Surrogate-model predictions

crystal	method	remark	work of separation [J m⁻²]
Hf(0001) on MnP-structured PtSi(210)	surrogate r²SCAN+rVV10	this method has passed no lab check, and failed one on pairs that react	4.13